Estimates, from a fitted model

Nominal ML-estimated band-gap energy of La1.8Ti0.2O2.28N0.66: 3.0 eV
The standard ML-estimated Debye temperature θ_D of Bi5Pr3Ti is 151 K.